Machine-learning estimates, not calculations

ML-HSE06 gives Na on Hf's site next to Sc on Hf's site in monoclinic HfO2 (P21/c) (remark: shallow levels aren't counted) a transition level above valence band (-2/-4) of 2.03 eV.